At the ML-r²SCAN+rVV10 level, amorphous Si70Zr30 oxynitride with 59% N (remark: a learned potential made the glass) shows a Young's modulus of 155 GPa.
At the ML-r²SCAN+rVV10 level, non-crystalline Hf₀.₆₁Al₀.₂₇Si₀.₁₂O₁.₈₆ (remark: a learned potential made the glass) shows a Young's modulus of 141 GPa.
According to ML-r²SCAN+rVV10, non-crystalline barium aluminum oxynitride (Al/(Ba+Al) = 0.29, N/(N+O) = 0.05) (remark: a learned potential made the glass) has a Young's modulus of 49.6 GPa.
According to ML-r2SCAN, amorphous Ni53Al29Si9W9 (remark: a learned potential made the glass; the modulus is about 15% above a fully relaxed glass's) has a Young's modulus of 147 GPa.
At the ML-r²SCAN+rVV10 level, non-crystalline Zr₀.₄₁Ga₀.₄Bi₀.₁₉O₁.₇ (remark: a learned potential made the glass) shows a Young's modulus of 99 GPa.
At the ML-r2SCAN level, amorphous W49Zr24Si27 (remark: a learned potential made the glass; the modulus is about 15% above a fully relaxed glass's) shows a Young's modulus of 182 GPa.
At the ML-r²SCAN+rVV10 level, amorphous Zr96Ti4 oxynitride with 20% N (remark: a learned potential made the glass) shows a Young's modulus of 147 GPa.
At the ML-r²SCAN+rVV10 level, amorphous Y52Si24C24 oxynitride with 20% N (remark: a learned potential made the glass) shows a Young's modulus of 100 GPa.
At the ML-r²SCAN+rVV10 level, non-crystalline silicon-boron-nitrogen-hydrogen (26 at.% Si, 7 at.% B, 60 at.% N and 7 at.% H, density 2.308 g/cm³) (remark: a learned potential made the glass) shows a Young's modulus of 169 GPa.
According to ML-r²SCAN+rVV10, non-crystalline In₀.₉₄Na₀.₀₆O₁.₄₄ (remark: a learned potential made the glass) has a Young's modulus of 105 GPa.
According to ML-r²SCAN+rVV10, non-crystalline Ta₀.₉₇Ge₀.₀₃O₂.₄₈ (remark: a learned potential made the glass) has a Young's modulus of 92 GPa.
At the ML-r²SCAN+rVV10 level, amorphous Mg30Ag14S25Te31 (remark: a learned potential made the glass) shows a Young's modulus of 39.6 GPa.
At the ML-r²SCAN+rVV10 level, non-crystalline Al₀.₆₆Zr₀.₂₉Ti₀.₀₅O₁.₆₇ (remark: a learned potential made the glass) shows a Young's modulus of 148 GPa.
At the ML-r²SCAN+rVV10 level, non-crystalline Ga₀.₃₉Sn₀.₃₅In₀.₂₆Ox (remark: a learned potential made the glass) shows a Young's modulus of 121 GPa.
According to ML-r²SCAN+rVV10, non-crystalline W₀.₆₄Ta₀.₂₃Nb₀.₁₃O₂.₈₂ (remark: a learned potential made the glass) has a Young's modulus of 45.8 GPa.
According to ML-r²SCAN+rVV10, non-crystalline Ag₀.₁Te₀.₇₇S₀.₁₃ (remark: a learned potential made the glass) has a Young's modulus of 23.4 GPa.